Values estimated by a neural network for materials that may not exist

With ML-r²SCAN+rVV10 with HSE06 band edges, we obtain for the W(110)/YOF(0001) (rhombohedral oxyfluoride type) interface an n-type SBH of 2.77 eV.
Calculations on Pt3Cr on amorphous HfO2 with 7 O/nm² between them with ML-r2SCAN (remark: a learned potential made the glass) yield an unrelaxed W_ad of 2.64 J m⁻².
With ML-r2SCAN, we obtain for AuCo4Ga6Pr2(100) surface (Pm-3m, no. 221) a surface energy γ of 1.30 J m⁻².
Calculations on Cu3GaInZn3La8 (Fm-3m, no. 225) with ML-r2SCAN yield a shear modulus μ of 21.5 GPa.
With an ML model of the study of a defect (r²SCAN, against HSE06's band edges), we obtain for F_Te in tellurium dioxide (P4_12_12, no. 92) (remark: further charges may be stable) a mid-gap defect formation energy in the most favourable chemical-potential limit of 2.23 eV.
Calculations on a vanadium-for-tin substitution in ordered BeGe0.5Sn0.5H2 (Pc, no. 7) with an ML model of the study of a defect (r²SCAN, against HSE06's band edges) (remark: further charges may be stable) yield a mid-gap defect formation energy in the most favourable chemical-potential limit of 2.18 eV.
With ML-r²SCAN+rVV10, we obtain for amorphous Ba46K37P11Pd6 oxide (remark: a learned potential made the glass) a mass density (ρ) of 4.68 g/cc.
Calculations on Pnma YScO3(110) on R-3m AgScO2(0001) with ML-r²SCAN+rVV10 (remark: this method failed a lab check) yield a work of interfacial separation of 1.78 J m⁻².
Calculations on Nb2Sb2W2C3 (R-3m, no. 166) with ML-r2SCAN yield a predicted electronic band gap of 0.00 eV.
With ML-r2SCAN, we obtain for Th2COTe (P1, no. 1) a formation energy from the elements of -2.04 eV per atom.
Calculations on Ru6Ta5Ti(012) surface (Immm, no. 71) with ML-r2SCAN yield a work function of 4.08 eV.
With ML-r²SCAN+rVV10, we obtain for Ba5PtSe4 (I4/mmm) a predicted electronic band gap of 1.76 eV.
Calculations on Nb42Ta58 glass with ML-r2SCAN (remark: a learned potential made the glass; the modulus is about 15% above a fully relaxed glass's) yield an elastic modulus (E) of 116 GPa.
With ML-r²SCAN+U, we obtain for the (100) surface of Sr2MnGe2O7 (P-421m) a surface energy γ of 1.06 J m⁻².
Calculations on amorphous Si0.56Ti0.44O2 with ML-r²SCAN+rVV10 (remark: a learned potential made the glass) yield a formation energy per atom (E_form) of -3.08 eV per atom.
With ML-r²SCAN+rVV10, we obtain for TlHf3C (Pm-3m, no. 221) a bulk modulus of 157 GPa.
Calculations on the HfGe–α-Ga2O3(0001) interface with ML-r2SCAN yield an interface energy per unit area of -3.32 J m⁻².
Calculations on AgBa3As4 (Immm, no. 71) with ML-HSE06 yield a predicted electronic band gap of 0.00 eV.
With ML-PBEsol, we obtain for V3NiS6 (P6_322, no. 182) a room-temperature resistivity of 106 μΩ·cm.
With ML-r2SCAN, we obtain for BeCoCaP2 (P3m1, no. 156) a formation energy from the elements of -0.75 eV per atom.
Calculations on TiRu on 6H-SiC(000-1) with ML-r²SCAN with HSE06 band edges (remark: this method failed a lab check) yield an n-type SBH of 1.49 eV.
Calculations on PbSiC2(102) surface (I-42d, no. 122) (from the bulk band edges) with ML-r2SCAN yield an ionization potential (IP) of 5.06 eV.
With ML-HSE06 + spin-orbit coupling, we obtain for GaAs0.375Sb0.625/ZnS on AlAs0.625Sb0.375(001) (remark: this method failed a lab check) a CBO (ZnS relative to GaAs0.375Sb0.625) of -0.07 eV.
Calculations on Y3Si5 on α-Ga2O3(0001) with ML-r2SCAN yield an interface energy per unit area of -4.07 J m⁻².